# Predictions of a model fitted to DFT for real and hypothetical materials (not simulated directly)

We ran ML-r2SCAN+rVV10 on P63/mmc Ti(10-10) on P63/mmc Hf(10-11) and found that its ΔΦ (Ti relative to Hf) is 0.0 eV.

When Fm-3m ZrN(100) on I41md NbAs(001) is calculated with ML-r2SCAN+rVV10, the ΔΦ (ZrN relative to NbAs) is -1.9 eV.

We ran ML-r2SCAN+rVV10 on Pm-3m SrHg(111) on Fd-3m LaRu2(111) and found that its ΔΦ (SrHg relative to LaRu2) is 0.3 eV.

When Pm-3m CoAl(100) on I4/mcm Ir3Si(101) is calculated with ML-r2SCAN+rVV10, the ΔΦ (CoAl relative to Ir3Si) is -0.9 eV.